Estimates, from a fitted model

For each compound: ML-estimated volume per atom [Å³]; ML-estimated linear thermal expansion coefficient [10⁻⁶/K]; ML-estimated incompressibility [GPa]; ML-estimated energy of formation [eV per atom]; ML-estimated total thermal conductivity [W/m·K]
Cr4H8Pt2S20W 18.15, 17.9, 24, -0.44, 1.99
SbP2SeN3Cl10 26.8, 29.4, 10, -0.50, 0.89
AgMo3Nb2O14 (silver molybdenum niobium oxide) 13.72, 8.0, 90, -2.13, 1.58
IrO3Cl11 (P21/c) 24.3, 30.7, 10, -0.40, 1.42
Al7FeGe2 (aluminum iron germanide) (P4/mnc, No. 128) 16.18, 15.4, 90, -0.17, 18.9
TbGaO3 11.34, 8.8, 190, -3.12, 5.7
H4O4V2Zn 8.70, 15.0, 79, -1.42, 2.65
BCuFeO4 9.82, 8.0, 130, -1.82, 6.1
Ca2O23P4Sc2Te4 13.55, 9.9, 64, -2.43, 1.78
B3H12Sm 11.00, 21.4, 19, -0.24, 3.33
Al3Ca5F4O21Sb9 15.04, 11.6, 56, -2.47, 1.65
BiCdIS2 (C2/m, No. 12) 26.6, 17.3, 36, -0.54, 0.59
Te3SbH9PF3 16.33, 25.1, 12, -0.58, 1.14
LiGeSO4F 12.93, 18.2, 30, -1.93, 2.52
intermetallic NiMg2Ca 22.4, 19.9, 42, -0.16, 46.5
GaH9C3 10.19, 29.7, 8, -0.06, 2.65
NaK(NH2)2 12.35, 27.9, 18, -0.33, 2.26
Be6Ir6H17 (beryllium iridium hydride) 7.59, 13.0, 110, -0.17, 19.8
ZnI1.5Br0.5O6 15.27, 28.3, 26, -0.57, 1.07
H9OTi17 11.73, 10.9, 140, -0.52, 8.2
Ba2InTaN4 (Pmn21) 18.43, 9.7, 90, -0.98, 2.85
KLa2CuSe4 (potassium lanthanum copper selenide) 27.8, 15.6, 43, -1.78, 1.21
Ba2SrMoN4 (barium strontium molybdenum nitride) (Fddd, No. 70) 19.42, 12.1, 70, -1.01, 2.04
BaLiMo2P5 (barium lithium molybdenum phosphide) 19.29, 11.1, 75, -0.69, 4.98